In place of calculations or measurements, all entries below give a machine-learned model's estimate of what the named method would yield. Some random noise has been added.

For the relaxed separation work for the interface between Cu(111) and WSi2(001) (molybdenum disilicide structure) containing a sheet density of 7.3e14 F atoms per cm² (remark: this method has passed no lab check, and failed one on pairs that react), the ML-predicted r2SCAN+rVV10 value is 0.3 J/m².
The segregation energy (negative when the best interface site is more stable than a site inside the semiconductor) obtained with ML-predicted r2SCAN for the V (bcc)/SiGe(001) interface with a single B atom replacing Si (remark: an idealized interface) is about -1.08 eV.
Density functional theory with ML-predicted r2SCAN+rVV10 puts the work of separation (relaxed, with the impurity staying on whichever surface gives the lower energy) for the Pd(001)/O-ended PtCoO2(0001) (delafossite structure) interface with 7.3 atoms/nm² of C (remark: this method has passed no lab check, and failed one on pairs that react) at 1.51 J/m².
If ML-predicted r2SCAN+rVV10 is used for an interface holding O at a dose of 8.9e14 cm^-2 between Al(001) and Mg-ended KMgF3(001) (cubic perovskite structure) (remark: this method failed a lab check: a work of adhesion's change between two substrates), the resulting film-substrate work of separation (including relaxation, with the impurity remaining on the surface where it is more stable) is about 0.80 J/m2.
In this work, the interface segregation energy for substitutional Mg sitting between the amorphous Hf0.9Si0.1O1.45N0.36 film and the SiGe(001) surface (remark: an idealized interface; a learned potential made the glass) at the ML-predicted r2SCAN level is 0.09 eV.
In this work, the interstitial trapping energy for germanium containing interstitial Ni attached to a monovacancy with three Sb substituted in its first shell (remark: all defects neutral) at the ML-predicted HSE06 level is 2.3 eV.
With ML-predicted r2SCAN, the separation energy per unit area (after relaxation, impurity kept on the side that minimizes the energy) for an overlayer of W(110) on Ga2O3(100) (β-gallia structure) with Zr at a coverage of 0.60 ML at the buried interface (remark: not checked against measurements) is 2.0 J/m².
In this work, the pair stabilization energy (energy saved by combining two neutral defects into a neutral complex) for Sr on the Sn sublattice and Te on the O sublattice on neighbouring sites in rutile SnO2 at the ML-predicted HSE06 level is 3.0 eV.
Here the impurity-modified work of separation for Rh(111) on SrHfO3(001) (orthorhombic perovskite structure) with N at an areal density of 9.6 nm^-2 trapped beneath the film (remark: this method failed a lab check: a work of adhesion's change between two substrates) is given by ML-predicted r2SCAN+rVV10 as 0.8 J/m².
The ML-predicted HSE06 complex binding energy (sum of the two neutral formation energies minus that of the neutral pair) for a single Ta adatom as a nearest neighbour of F at a site normally held by S in monolayer WS2 is 2.8 eV.
We report the ML-predicted HSE06 pair binding energy for a defect pair in ZnTe (F-43m) with a single W atom replacing Zn next to the Pt interstitial (remark: all defects neutral) as 1.44 eV.
The interfacial work of separation that ML-predicted r2SCAN assigns to the Al(111)/Hf-ended HfB2(0001) (aluminium diboride structure) boundary decorated with an amount of Cl equivalent to 0.44 ML (remark: not checked against measurements) is 0.5 J/m².
Note that the ML-predicted r2SCAN bulk-to-interface transfer energy (dopant energy at the best interface site minus that in the semiconductor) for S on a host lattice site at the interface that Ge(110) forms with Li (bcc) (remark: an idealized interface) is -4.3 eV.
Evaluating the pair stabilization energy (energy saved by combining two neutral defects into a neutral complex) for Hf occupying one W site and the Cl-on-Se substitution in adjacent positions in the bulk 2H-WSe2 lattice with ML-predicted HSE06 gives 2.0 eV.
Here the association energy (energy released on pairing, with all species neutral) for the Li_i defect directly beside Se at a site normally held by N in cubic BN is given by ML-predicted HSE06 as 0.1 eV.
